{"formula": "PdSb2 in contact with GaAs (110)", "xc": "ML-r²SCAN with HSE06 band edges", "remark": "this method failed a lab check", "electron injection barrier [eV]": 0.82}
{"formula": "film of hexagonal NiSb (10-11) on cubic GaP (111)A, fit 3", "xc": "ML-r²SCAN+rVV10 with HSE06 band edges", "remark": "this method failed a lab check", "electron injection barrier [eV]": 1.34}
{"formula": "amorphous Si79Zn11Ni10 oxynitride with 33% N", "xc": "ML-r²SCAN+rVV10", "remark": "a learned potential made the glass", "mass density ρm [g/cm^3]": 2.95}
{"formula": "(010) Pb(SeO3)2 surface", "sg": "#14", "case": "from the bulk band edges", "xc": "ML-DFT-HSE06", "VBM depth below vacuum [eV]": 9.61}
{"formula": "TaNb5NiPd3Pt18", "sg": "P4/mmm", "xc": "ML-DFT-r2SCAN", "predicted band gap [eV]": 0.00}
{"formula": "HoFeZn", "sg": "Imma", "case": "(011) surface", "xc": "an ML model of the study of adsorption in HSE06+D4 (starting from r²SCAN's structures)", "H* adsorption energy ΔE_ads (hybrid DFT, HSE06+D4) [eV]": -0.90}
{"formula": "interface between Au (111) and CaO (001)", "xc": "ML-r²SCAN+rVV10 with HSE06 band edges", "electron injection barrier [eV]": 3.63}
{"formula": "GeAs2 bilayer", "xc": "ML-r²SCAN+rVV10", "remark": "this method failed a lab check", "work of separation W_sep [J m⁻²]": 0.319}
{"formula": "Na2S2", "sg": "#194", "xc": "ML-DFT-r2SCAN", "mh* [m_0]": 1.84}
{"formula": "TiAl3 in contact with In2AsP (001)", "xc": "ML-DFT-r2SCAN", "interfacial energy per unit area (γ_int) [J m⁻²]": 0.78}
{"formula": "K0.5Ag0.5Nb0.75Sb0.25O3/PbTiO3, strained to KSb0.5Nb0.5O3 (001)", "xc": "an ML model of a dielectric-dependent hybrid + SOC", "remark": "this method failed a lab check", "Ev(K0.5Ag0.5Nb0.75Sb0.25O3) - Ev(PbTiO3) [eV]": -0.99}
{"formula": "Cd5Ge(OH)Se5Cl", "sg": "#8", "xc": "ML-HSE06+D3", "predicted band gap [eV]": 1.75}
{"formula": "(001) ZrRuZn4 surface", "sg": "#99", "xc": "ML-RPBE", "hydrogen adsorption energy calculated with the RPBE functional [eV]": -0.08}
{"formula": "AgInTeO6", "sg": "C2/c", "xc": "ML-DFT-r2SCAN", "bulk modulus K [GPa]": 96}
{"formula": "Ag2HgGeS4", "sg": "I-4", "xc": "ML-DFT-r2SCAN", "high-frequency dielectric constant ε∞": 7.69}
{"formula": "Sc2Ge2O7", "sg": "#96", "xc": "ML-DFT-r2SCAN", "r2SCAN-calculated ε_inf": 3.83}